| Formula | Symmetry | System | Functional | Remark | Result |
|---|---|---|---|---|---|
| hexagonal Ca2CSb | P63/mmc, no. 194 | - | ML-PBEsol | - | ρ(300 K) 33.6 μΩ-cm |
| monoclinic K2H3PO8S | Pc, no. 7 | - | ML-HSE06 | - | estimated energy gap 7.29 eV |
| interface of β-(AlxGa1−x)2O3 (x = 0.125) with β-In2O3 on β-Al2O3(010) | - | - | an ML model of a dielectric-dependent hybrid + SOC | this method failed a lab check | CBM of β-In2O3 relative to β-Al0.25Ga1.75O3 -1.87 eV |
| hexagonal Sn3ZnTi5 | P63/mcm, no. 193 | - | ML-r2SCAN | - | modulus of elasticity in shear 76 GPa |
| Ca3SeO6 | R-3 | - | ML-r2SCAN | - | ion-clamped dielectric constant (r²SCAN) 3.34 |
| amorphous Ta56Al38Sc6 oxynitride with 81% N | - | - | ML-r2SCAN+rVV10 | a learned potential made the glass | per-atom formation energy -1.69 eV/atom |
| monoclinic MgPdF5 | C2/c, no. 15 | - | ML-r2SCAN | - | effective mass (holes) 1.67 m0 |
| Fe3CrO6 | P21/c | - | ML-r2SCAN+U and HSE06 | - | low-frequency dielectric constant 20.7 |
| orthorhombic Ga2K2P2S9 | Pmn21, no. 31 | - | ML-r2SCAN+rVV10 | - | modulus of elasticity in shear 9.4 GPa |
| rhombohedral Y4Ba3O9 | R-3c, no. 167 | (10-14) slab | ML-r2SCAN | - | E_vac − E_VBM 3.99 eV |
| monoclinic Co7Zn3 | C2/m, no. 12 | (201) slab | ML-r2SCAN+rVV10 | - | WF 4.60 eV |
| orthorhombic Sc3GdO6 | Pcca, no. 54 | (010) slab, from the bulk band edges | ML-HSE06 | - | E_vac − E_VBM 6.40 eV |